Rough figures, taken from calculations and perturbed at random.

We report the approximate HSE06 hybrid DFT migration barrier (within the (0 0 1) plane) for interstitial Mn diffusion in YOF (R-3m, rhombohedral, 2+ charge state, unpaired electrons: 5) (remark: In r2SCAN the search met a form with two or more host atoms on other elements' sites, 2.6 eV under the path's top) as about 3.00 eV.
Approximate HSE06 hybrid DFT migration barrier (in all three dimensions) for interstitial Mo diffusion in LiTaO3 (R3c, rhombohedral, 2+ charge state, unpaired electrons: 2): about 2.99 eV.
The approximate r2SCAN meta-GGA data give the migration barrier (within the (0 0 1) plane) for O migration by the interstitial mechanism in MoS2 (P63/mmc, bulk 2H, charge 0) as about 1.90 eV.
Next is interstitial As diffusion in ZnS (F-43m, zinc-blende, 1- charge state), where approximate HSE06 hybrid DFT puts the migration barrier (in all three dimensions) at about 0.94 eV.
Density functional theory with approximate r2SCAN meta-GGA puts the migration barrier (in all three dimensions) for Sn migration by the vacancy mechanism in Si (Fd-3m, diamond-cubic, on Si's site, paired with a vacancy of Si, charge -1, unpaired electrons: 1) at about 1.20 eV.
Modelling F migration by the interstitial mechanism in GeO2 (P3121, α-quartz, charge -1) with approximate HSE06 hybrid DFT, one finds that the migration barrier (along [0 0 1]) is about 0.2 eV.
Approximate HSE06 hybrid DFT predicts the migration barrier (in all three dimensions) for Ta migration by the interstitial mechanism in AlAs (F-43m, zinc-blende, charge +2, unpaired electrons: 3) (remark: If the spin changes on the way, to 1 unpaired electrons, the barrier in r2SCAN could be as low as 2.27 eV; If the spin changes on the way, to 1 unpaired electrons, the barrier in HSE06 could be as low as 2.34 eV) to be 2.63 eV.
As for interstitial vanadium diffusion in InP (F-43m, zinc-blende, 3+ charge state, unpaired electrons: 2) (remark: The program warned of excitonic_instability at the lowest form or on the highest hop, so an electronic state may not be the lowest), the migration barrier (in all three dimensions) with approximate r2SCAN meta-GGA comes out at 1.21 eV.
Here the migration barrier (within the (0 0 1) plane) for interstitial Ag diffusion in ZnO (P63mc, wurtzite, 1+ charge state) is given by approximate r2SCAN meta-GGA as 0.08 eV.
For interstitial Ta diffusion in ZrO2 (P21/c, monoclinic, 2+ charge state, unpaired electrons: 1), we find the approximate r2SCAN meta-GGA migration barrier (along [1 0 1]) to be about 2.5 eV.
Method: approximate r2SCAN meta-GGA; property: migration barrier (in all three dimensions); structure: interstitial Ar diffusion in ZnTe (F-43m, zinc-blende, neutral charge state); value: 0.61 eV.
Next is interstitial La diffusion in MgO (Fm-3m, rock-salt, 3+ charge state) (remark: In r2SCAN a form with the displaced host atom further from the guest, or the host further rearranged, lies up to 0.9 eV below the lowest compact form; The r2SCAN search in 128 sites also met a path whose top is at only about 2.7 eV), where approximate HSE06 hybrid DFT puts the migration barrier (in all three dimensions) at 4.5 eV.
According to approximate r2SCAN meta-GGA, the migration barrier (within the (0 0 1) plane) for Mg migration by the vacancy mechanism in Al2O3 (R-3c, corundum, on Al's site, paired with a vacancy of Al, charge -4) (remark: 1 of the search's elastic bands or relaxations gave no result, which could hide a lower path; The guest and the vacancy have formal charges of one sign, so they may repel, and be kept together only by the definition) equals about 2.8 eV.
Here the migration barrier (in all three dimensions) for La migration by the interstitial mechanism in C (Fd-3m, diamond-cubic, charge +3) (remark: In r2SCAN, with 2 unpaired electrons, a form that isn't compact lies up to 1.6 eV below the one that the barrier counts from) is given by approximate HSE06 hybrid DFT as about 2.7 eV.
Next is Fe migration by the interstitial mechanism in TiO2 (P42/mnm, rutile, charge +3, unpaired electrons: 3) (remark: The test that the top is a first-order saddle didn't settle; If the spin changes on the way, to 5 unpaired electrons, the barrier in r2SCAN could be as low as 0.20 eV; In HSE06 the form with 5 unpaired electrons is 0.30 eV lower, and its own barrier is 0.24 eV), where approximate r2SCAN meta-GGA puts the migration barrier (along [0 0 1]) at about 0.89 eV.
For interstitial Na diffusion in HfO2 (Pca21, polar orthorhombic, 1+ charge state) (remark: 2 of the search's elastic bands or relaxations gave no result, which could hide a lower path), approximate HSE06 hybrid DFT gives the migration barrier (along [0 0 1]) as about 1.85 eV.
